| Compound | Method | Remark | Electron barrier [eV] |
|---|---|---|---|
| boron phosphide (001) covered by ZrMo2 | ML-r2SCAN with HSE06 band edges | this method failed a lab check | 0.93 |
| Ga2AsSb(001) covered by PdSn | ML-r2SCAN with HSE06 band edges | this method failed a lab check | 0.17 |
| α-Ga2O3(0001) covered by tungsten mononitride | ML-r2SCAN with HSE06 band edges | this method failed a lab check | 1.04 |
| H-terminated diamond(111) covered by dihafnium silicide | ML-r2SCAN with HSE06 band edges | this method failed a lab check | 4.65 |
| aluminum phosphide (001) covered by dimolybdenum boride | ML-r2SCAN with HSE06 band edges | this method failed a lab check | 0.67 |
| 3C-SiC(001) covered by LaRh3 | ML-r2SCAN with HSE06 band edges | this method failed a lab check | 0.66 |
| 6H-SiC(0001) covered by ScCo | ML-r2SCAN with HSE06 band edges | this method failed a lab check | 1.00 |
| gallium nitride (10-10) covered by VRh3 | ML-r2SCAN with HSE06 band edges | this method failed a lab check | 1.08 |